{"compound": "tetragonal ScPO4(110) covered by cubic ZrO2(111)", "method": "ML-r²SCAN+rVV10 with HSE06 band edges", "VBM of ZrO2 relative to ScPO4 [eV]": 0.92}
{"compound": "Ho2O7Zr2", "space_group": "Pbcm, no. 57", "method": "ML-r2SCAN", "mh [mₑ]": 2.06}
{"compound": "Hf2N3O15Zr12", "space_group": "C2, no. 5", "method": "ML-r2SCAN", "compression modulus [GPa]": 211}
{"compound": "largely disordered CaW on amorphous HfO2", "method": "ML-r2SCAN", "remark": "a learned potential made the glass", "unrelaxed work of adhesion [J m⁻²]": 3.50}
{"compound": "amorphous SiO2/HfO2 gate stack with 75% W–25% Gd oxide dipole layer", "method": "ML-r2SCAN", "remark": "a learned potential made the glass; this method failed a lab check; the HfO2 is largely crystalline", "ΔVT [V]": -0.224}
{"compound": "amorphous Te82Al18 oxide", "method": "ML-r²SCAN with HSE06's shift", "remark": "a learned potential made the glass; this method failed a lab check", "estimated Tauc bandgap Eg [eV]": 3.66}
{"compound": "InGaN (In fraction 0.3125)/AlGaN (Al fraction 0.75) heterojunction, pseudomorphic on GaN(10−10)", "method": "ML-HSE06+SOC", "remark": "this method failed a lab check", "VBM of In0.3125Ga0.6875N relative to Al0.75Ga0.25N [eV]": 0.73}
{"compound": "ordered Ga0.75Al0.25N", "space_group": "P-43m, no. 215", "system": "S_N", "method": "ML-r²SCAN with HSE06 band edges", "remark": "further charges may be stable", "transition level ε(+/0) measured from the VBM [eV]": 3.62}
{"compound": "lanthanum silicon tantalum oxide glass (La0.38Si0.32Ta0.3O1.96)", "method": "ML-HSE06", "remark": "a learned potential made the glass", "estimated Eg (with band tails) [eV]": 5.28}
{"compound": "a-In₂₁.₃Al₁₅Si₃.₁O₆₀.₆", "method": "ML-r²SCAN+rVV10", "remark": "a learned potential made the glass", "elastic modulus (E) [GPa]": 115}
{"compound": "As3Co3Cs3O4S8", "space_group": "P21, no. 4", "method": "ML-r²SCAN+U", "shear modulus μ [GPa]": 9.0}
{"compound": "FrSn2Te2", "space_group": "Cmmm", "system": "(131) surface", "method": "ML-r2SCAN", "γ_surf [J m⁻²]": 0.15}
{"compound": "Br4Ga2Sr", "space_group": "C2/m, no. 12", "method": "ML-r²SCAN+rVV10", "mh [mₑ]": 1.34}
{"compound": "Cu2GeHgS4", "space_group": "P-3, no. 147", "system": "neutral V_Hg, Hg-rich", "method": "ML-r2SCAN", "E_f [eV]": 0.74}
{"compound": "Ag(BF4)3", "space_group": "R3c", "method": "ML-r²SCAN and HSE06", "optical permittivity ε_opt": 2.48}
{"compound": "Nb5Pt3Rh2", "space_group": "Cm, no. 8", "method": "ML-PBEsol", "E_form [eV/atom]": -0.54}